Crystal	Space group	Theory	Absorptance averaged over the solar spectrum in the opaque limit [%]
CeHfTl	P-62m, #189	ML-r2SCAN meta-GGA	44.6
La2CaNi3As4	P-4m2, #115	ML-r2SCAN meta-GGA	53.0